Surrogate-model predictions

film of HoRh(110) on PrCd(111) by ML-estimated r2SCAN+rVV10 -> W<sub>sep</sub> 2.3 J m-2
film of Nb<sub>4</sub>O<sub>5</sub>(100) on TaSi<sub>2</sub>(10-10) by ML-estimated r2SCAN+rVV10 -> W<sub>sep</sub> 4.4 J m-2
film of Co<sub>2</sub>MnSi(110) on SnO<sub>2</sub>(110) by ML-estimated r2SCAN+rVV10 (remark: this method failed a lab check: work of separation) -> W<sub>sep</sub> 1.7 J m-2
Pm-3m HoTl(100) on P6/mmm NbAu2(11-20) by ML-estimated r2SCAN+rVV10 -> W<sub>sep</sub> 3.4 J m-2